The (321) surface of La5Ni2Au in Im-3m was studied in ML-r2SCAN, where its surface energy equals 0.79 J/m².

Within ML-HSE06, Li2BaGeS4 in P-3c1 is found to have a predicted band gap E_g of 3.33 eV.

Within ML-r2SCAN and HSE06, Hg5In2S8 in C2 is found to have a static relative permittivity of 16.1.

Within ML-r2SCAN+rVV10 with HSE06 band edges, cubic AlSb (100) contacted by tetragonal MnIr (110) (remark: this method failed a lab check) is found to have an n-SBH of 1.21 eV.

monoclinic MgCuI2Br2 in P2_1/c, monoclinic was studied in ML-r2SCAN+rVV10, where its predicted band gap E_g equals 0.56 eV.

A (001)-oriented surface of orthorhombic scandium barium arsenide Sc3Ba4As4 in Immm, orthorhombic was studied in ML-r2SCAN, where its work function equals 2.22 eV.

Within ML-r2SCAN, a (011)-oriented surface of orthorhombic KHI2 in Pnnm, orthorhombic (from the bulk band edges) is found to have an IP of 6.24 eV.

Within ML-r2SCAN, orthorhombic iron copper germanide FeCuGe in Pbcm, orthorhombic is found to have a room-temperature resistivity of 56 micro-ohm cm.

Tellurium at the antimony position in hexagonal Ba3SbN in P6_3/mmc, hexagonal was studied in ML-DD-RSH-CAM (remark: further charges may be stable), where its donor level (0/+) above E_v equals 1.51 eV.

F-43m YPtSb(100) on F-43m SiGe(110) was studied in ML-r2SCAN+rVV10 with HSE06 band edges, where its valence band offset (YPtSb relative to SiGe) equals 0.37 eV.

Within ML-r2SCAN+U, MgGa2PdO6 in R3 (remark: without LO-TO splitting) is found to have a highest optical phonon frequency at Γ of 674 cm-1.

triclinic Ti2Ga2BiRuO10 in P-1, triclinic was studied in ML-r2SCAN+U+rVV10, where its shear modulus μ equals 68 GPa.

Arsenic at the germanium position in tetragonal CZGeS in I-4, tetragonal (in the growth regime where the defect forms most readily) was studied in ML-r2SCAN with HSE06 band edges (remark: further charges may be stable), where its formation energy with the Fermi level at midgap equals 1.28 eV.

Y2Ag3BiS6 in C2/m was studied in ML-r2SCAN (remark: without LO-TO splitting), where its highest optical phonon frequency at Γ equals 280 cm-1.

amorphous Si23.4Mg16.9Sr3O36.9N19.9 was studied in ML-r2SCAN (remark: a learned potential made the glass), where its predicted E_g (with band tails) equals 3.26 eV.

Within ML-r2SCAN, S and Ca on each other's sites in Ca2ScS4 in Cmmm (charge: 0) is found to have a close anti-site pair energy of 4.33 eV.